Surrogate-model predictions

Formula	Space group	System	Functional	Complex binding energy for total charge +1 [eV]
HfO2	Pca21	single H interstitial next to an interstitial F atom	surrogate HSE06	0.2